Learned estimates of DFT results.

We ran ML-HSE06+SOC on the interface of Hg0.1875Zn0.8125S0.8125Te0.1875 with GaAs grown on In0.625Al0.375Sb(001) (remark: this method failed a lab check) and found that its CBO (GaAs − Hg0.1875Zn0.8125S0.8125Te0.1875) is -0.21 eV.

We ran ML-HSE06+SOC on Al0.75Ga0.25As0.5625P0.4375/In0.1875Al0.8125As on GaAs(110) (remark: this method failed a lab check) and found that its CBO (In0.1875Al0.8125As − Al0.75Ga0.25As0.5625P0.4375) is -0.03 eV.

When MgS/GaAs0.8125P0.1875 on GaAs(001) is calculated with ML-HSE06+SOC (remark: this method failed a lab check), the CBO (GaAs0.8125P0.1875 − MgS) is -0.44 eV.

When the interface of In0.625Al0.375P with AlAs0.25P0.75 grown on InP(001) is calculated with ML-HSE06+SOC (remark: this method failed a lab check), the CBO (AlAs0.25P0.75 − In0.625Al0.375P) is -0.44 eV.

When GaAs/InAs0.8125P0.1875 on In0.875Al0.125As(001) is calculated with ML-HSE06+SOC (remark: this method failed a lab check), the CBO (InAs0.8125P0.1875 − GaAs) is -0.15 eV.

We ran ML-HSE06+SOC on the interface of In0.625Ga0.375As0.875Sb0.125 with In0.3125Al0.6875As0.3125P0.6875 grown on GaAs(001) (remark: this method failed a lab check) and found that its CBO (In0.3125Al0.6875As0.3125P0.6875 − In0.625Ga0.375As0.875Sb0.125) is 0.57 eV.

We ran ML-HSE06+SOC on the interface of In0.6875Al0.0625Ga0.25As with In0.75Ga0.25As grown on InAs0.5625P0.4375(001) (remark: this method failed a lab check) and found that its CBO (In0.75Ga0.25As − In0.6875Al0.0625Ga0.25As) is -0.09 eV.

When Hg0.5Zn0.5Se/In0.875Al0.125As on InP(001) is calculated with ML-HSE06+SOC (remark: this method failed a lab check), the CBO (In0.875Al0.125As − Hg0.5Zn0.5Se) is 0.27 eV.

When the interface of AlAs0.5P0.3125Sb0.1875 with In0.125Al0.25Ga0.625As grown on GaAs(001) is calculated with ML-HSE06+SOC (remark: this method failed a lab check), the CBO (In0.125Al0.25Ga0.625As − AlAs0.5P0.3125Sb0.1875) is 0.12 eV.

When the interface of InP with In0.3125Al0.6875As0.8125P0.1875 grown on Al0.25Ga0.75P(001) is calculated with ML-HSE06+SOC (remark: this method failed a lab check), the CBO (In0.3125Al0.6875As0.8125P0.1875 − InP) is 0.09 eV.

We ran ML-HSE06+SOC on the interface of AlP0.875Sb0.125 with Al0.4375Ga0.5625As grown on AlAs(110) (remark: this method failed a lab check) and found that its CBO (Al0.4375Ga0.5625As − AlP0.875Sb0.125) is 0.54 eV.

When the interface of GaAs0.4375Sb0.5625 with AlAs grown on GaAs(001) is calculated with ML-HSE06+SOC (remark: this method failed a lab check), the CBO (AlAs − GaAs0.4375Sb0.5625) is -0.14 eV.

We ran ML-HSE06+SOC on the interface of In0.25Ga0.75As0.6875Sb0.3125 with In0.25Al0.75P grown on In0.375Ga0.625As(110) (remark: this method failed a lab check) and found that its CBO (In0.25Al0.75P − In0.25Ga0.75As0.6875Sb0.3125) is 0.23 eV.

We ran ML-HSE06+SOC on the interface of InAs0.875Sb0.125 with InAs0.4375P0.5625 grown on InP0.8125Sb0.1875(001) (remark: this method failed a lab check) and found that its CBO (InAs0.4375P0.5625 − InAs0.875Sb0.125) is 0.26 eV.

We ran ML-HSE06+SOC on Si0.96875Sn0.03125/Si0.09375Ge0.90625 on Ge(110) (remark: this method failed a lab check) and found that its CBO (Si0.09375Ge0.90625 − Si0.96875Sn0.03125) is 0.40 eV.

When In0.375Ga0.625As0.8125Sb0.1875/In0.5Al0.5As on In0.25Ga0.75As(001) is calculated with ML-HSE06+SOC (remark: this method failed a lab check), the CBO (In0.5Al0.5As − In0.375Ga0.625As0.8125Sb0.1875) is 0.42 eV.